{"compound": "Sr3(BO3)P", "space_group": "P63/mmc", "system": "O-site Bi", "method": "ML-r2SCAN with HSE06 band edges", "remark": "further charges may be stable", "transition level ε(0/-) measured from the VBM [eV]": 1.51}
{"compound": "HfNi2Ga on CdSe(10-10)", "method": "ML-DFT-r2SCAN", "interfacial energy γ [J m-2]": 0.11}